Formula	Functional	Interface energy [J/m²]
Ni2Si on AlN(10-10)	ML-DFT-r2SCAN	2.38